Neural-network predictions

With ML-r²SCAN, we obtain for BaHf7RuO16 (P1) a square of the largest thickness-shear coupling factor k of 7 %.